Calculated results with some random noise added

{"compound": "monoclinic HfO2", "space_group": "P21/c", "system": "C on O's site next to La on Hf's site", "method": "approximate HSE06", "complex binding energy (Fermi energy at mid-gap, positive means attraction) [eV]": 1.42}